According to ML-r²SCAN, Ca3Ac9Al8 [P3] has a formation energy of -0.28 eV atom⁻¹. According to ML-r2SCAN+rVV10, tetragonal In2Sr2Bi [#139] has a plasma energy ħω_p of 4.02 eV.